Estimated by a model fitted to DFT

{"compound": "cubic K2Te(111)/rhombohedral La4Ti3O12(0001)", "method": "estimated r²SCAN+rVV10", "work of separation [J/m²]": 0.97}